A fitted model's guesses for possibly hypothetical materials.

We ran ML-r2SCAN+U on monoclinic MnNaCs₂F₆ (C2/m) and found that its elastic shear modulus is 18 GPa.

When triclinic RuCu₇Y₂₄O₄₈ (P1) is calculated with ML-r2SCAN+U, the elastic shear modulus is 65 GPa.